Estimated by a model fitted to DFT

estimated HSE06 predicts that one Be atom in an interstitial position immediately neighbouring Nb on the Ti sublattice in anatase TiO2 [I41/amd] has a charge-conserving binding energy for Nb_Ti(+1) + Be_i(+2) → Nb_Ti–Be_i(+3) of -0.23 eV.
ML-HSE06 predicts that a nearest-neighbor pair of tellurium in place of one carbon atom and tin at a silicon site in 4H-SiC (remark: shallow levels aren't counted) has a transition level above valence band (+2/0) of 2.3 eV.
surrogate HSE06 gives Mg on Si's site next to Sb on Si's site in α-quartz SiO2 (remark: shallow levels aren't counted) a transition level above valence band (0/-1) of 2.29 eV.
ML-r2SCAN gives interstitial Ni atoms in charge state +1 in wurtzite AlN a migration barrier of 1.04 eV.
estimated HSE06 gives a complex of gallium substituting for oxygen and a S_O substitution in wurtzite ZnO [P63mc] a stabilization energy of the pair in Ga_O(+1) + S_O(0) → Ga_O–S_O(+1) of 0.52 eV.
estimated HSE06 predicts that Cu at a site normally held by Sr adjacent to the Fe-on-Ti substitution in tetragonal SrTiO3 [I4/mcm] has a stabilization energy of the pair in Cu_Sr(0) + Fe_Ti(-1) → Cu_Sr–Fe_Ti(-1) of 0.15 eV.
ML-predicted r2SCAN gives Sn_Ca + V_Ca complex in the -2 charge state in CaF2 [Fm-3m] (fluorite-type) a migration barrier of 2.04 eV.
estimated HSE06 gives substitutional N on the Si site directly beside the O interstitial in beta-Si3N4 [P63/m] a binding energy (positive if they attract) (Fermi level at the valence band's top) of 1.45 eV.
surrogate HSE06 gives an interstitial H atom adjacent to one W atom in place of a host Y atom in cubic Y2O3 [Ia-3] (remark: shallow levels aren't counted) a +2/+1 thermodynamic level below the CBM of 2.92 eV.
estimated HSE06 predicts that Te occupying one C site in the first coordination shell of an extra Cl atom between lattice sites in C [Fd-3m] (remark: shallow levels aren't counted) has a position of the +3/+2 level above the VBM of 0.72 eV.
ML-r2SCAN gives the +3 state of N(i) in GeO2 [P42/mnm] (rutile) a long-range migration barrier of 1.47 eV.
ML-estimated HSE06 predicts that Al in place of one B atom paired with F at a N site in h-BN (remark: shallow levels aren't counted) has an energy of the +2/+1 transition above the valence band top of 1.95 eV.